# Learned estimates of DFT results for real and hypothetical materials (not first-principles results)

tetragonal Cs2Nb2O7Ra in I4/mmm / ML-r2SCAN meta-GGA / estimated least direct gap with spin-orbit coupling 2.3 eV